Surrogate-model predictions

Calculations on P-6m2 NbN(10-10) on P-3m1 Ag2F(10-10) with ML-r²SCAN+rVV10 yield an ideal work of separation of 1.55 J m⁻².

With ML-r²SCAN+rVV10, we obtain for Cmcm ZrSi(001) on I4/mmm Ca4P2O(101) (remark: this method failed a lab check: work of separation) an ideal work of separation of 1.23 J m⁻².

With ML-r²SCAN+rVV10, we obtain for Fm-3m K2Te(110) on P-3m1 Nd2O2Se(01-11) an ideal work of separation of 0.43 J m⁻².

With ML-r²SCAN+rVV10, we obtain for Pnma SrRuO3(010) on Im-3m Mo(111) an ideal work of separation of 4.47 J m⁻².

With ML-r²SCAN+rVV10, we obtain for Pnma BaCO3(001) on 6H SiC(0001)B an ideal work of separation of 1.46 J m⁻².

Calculations on Pt₃Si(110)/CrB₄(001) with ML-r²SCAN+rVV10 yield an ideal work of separation of 3.88 J m⁻².

With ML-r²SCAN+rVV10, we obtain for MoSi₂(110)/MnAl(001) an ideal work of separation of 3.76 J m⁻².

Calculations on Pt(111)/ZrSe₂(0001) with ML-r²SCAN+rVV10 (remark: this method failed a lab check: work of separation) yield an ideal work of separation of 1.11 J m⁻².

With ML-r²SCAN+rVV10, we obtain for SrHg(100)/Ti(0001) an ideal work of separation of 2.47 J m⁻².

Calculations on PtSb(10-10)/ZnSe(110) with ML-r²SCAN+rVV10 (remark: this method failed a lab check: work of separation) yield an ideal work of separation of 0.6 J m⁻².

With ML-r²SCAN+rVV10, we obtain for the interface between Mg(0001) and B-terminated MgB₂(10−14) (aluminium diboride type) (remark: this method has passed no lab check, and failed one on pairs that react) an ideal work of separation of 1.58 J m⁻².

Calculations on Tl(0001) on NbSi2(0001) (C40 structure) with ML-r²SCAN+rVV10 (remark: this method has passed no lab check, and failed one on pairs that react) yield an ideal work of separation of 1.51 J m⁻².

Calculations on YAg(100)/Ti₈Se₃(001) with ML-r²SCAN+rVV10 yield an ideal work of separation of 2.47 J m⁻².

With ML-r²SCAN+rVV10, we obtain for Mo₅Si₃(110)/Ga₂AsP(112) [zincblende (110)] (remark: this method failed a lab check: work of separation) an ideal work of separation of 2.31 J m⁻².

With ML-r²SCAN+rVV10, we obtain for Pnma Ru2Si(001) on P42/mnm IrO2(100) an ideal work of separation of 3.32 J m⁻².

Calculations on HoRh(110)/KI(100) with ML-r²SCAN+rVV10 (remark: this method failed a lab check: work of separation) yield an ideal work of separation of 0.54 J m⁻².

With ML-r²SCAN+rVV10, we obtain for P4/mbm V3B2(201) on Pnma LaLuO3(100) (remark: this method failed a lab check: work of separation) an ideal work of separation of 2.47 J m⁻².

With ML-r²SCAN+rVV10, we obtain for Ni(100)/Rh(111) an ideal work of separation of 4.64 J m⁻².

With ML-r²SCAN+rVV10, we obtain for P4/mmm MnIr(101) on P213 CoSi(111) an ideal work of separation of 3.99 J m⁻².

With ML-r²SCAN+rVV10, we obtain for Pm-3n V3Si(100) on I4/mcm Ir3Si(001) an ideal work of separation of 5.76 J m⁻².

Calculations on LaZn(110)/Cs₂TeBr₆(100) with ML-r²SCAN+rVV10 (remark: this method failed a lab check: work of separation) yield an ideal work of separation of 0.39 J m⁻².

With ML-r²SCAN+rVV10, we obtain for Ir₃Si₄(100)/Fe₃Al₂Si₄(001) an ideal work of separation of 4.17 J m⁻².

Calculations on RbSmO₂(10-14)/SiC(110) (F-43m) with ML-r²SCAN+rVV10 yield an ideal work of separation of 1.25 J m⁻².

With ML-r²SCAN+rVV10, we obtain for R-3c Ni3C(10-14) on C2/c ZrMo2O8(001) (remark: this method failed a lab check: work of separation) an ideal work of separation of 1.66 J m⁻².

With ML-r²SCAN+rVV10, we obtain for R-3m Sb2Te3(0001) on R-3m RbSmSe2(0001) an ideal work of separation of 0.31 J m⁻².

Calculations on CuRhO₂(01-12)/TlF₃(010) with ML-r²SCAN+rVV10 yield an ideal work of separation of 1.5 J m⁻².

With ML-r²SCAN+rVV10, we obtain for Pm-3m MgPd(110) on Im-3m Ra(100) an ideal work of separation of 1.23 J m⁻².

With ML-r²SCAN+rVV10, we obtain for the interface between Ni(111) and CaSnO₃(001) (orthorhombic perovskite type) (remark: this method failed a lab check: a work of adhesion's change between two substrates) an ideal work of separation of 2.12 J m⁻².

With ML-r²SCAN+rVV10, we obtain for YMg(100)/rhombohedral Ga₂O₃(10-11) (remark: this method failed a lab check: work of separation) an ideal work of separation of 3.47 J m⁻².

With ML-r²SCAN+rVV10, we obtain for hexagonal Co(0001)/Ag(100) an ideal work of separation of 2.71 J m⁻².

Calculations on P213 CoSi(110) on F-43m HfPdSn(100) with ML-r²SCAN+rVV10 (remark: this method failed a lab check: work of separation) yield an ideal work of separation of 2.64 J m⁻².

With ML-r²SCAN+rVV10, we obtain for PtGe₂(010)/Zr₂Ni(211) an ideal work of separation of 3.38 J m⁻².